Surrogate-model predictions for known or invented materials (not calculations):

formula & symmetry & theory & predicted bandgap [eV] \\
\hline
SrAu3Sb2 & P-1 & ML-r2SCAN+rVV10 & 0.00 \\
Sr$_{2}$Cu$_{4}$AuSn$_{3}$ & P$\bar{4}$m2, no. 115 & ML-DFT-r2SCAN & 0.00 \\
Ba$_{5}$BiPo$_{4}$O$_{15}$ & C2/m, no. 12 & ML-DFT-r2SCAN & 0.00 \\
InAlSnGe$_{2}$Te & Pmma, no. 51 & ML-r2SCAN+rVV10 & 0.06 \\